Machine-learning estimates, not calculations

Within estimated HSE, Li on Hf's site next to interstitial Ni in monoclinic HfO2 (space group P21/c) (remark: shallow levels aren't counted) is found to have an E(2−/3−) - E_VBM of 4.22 eV.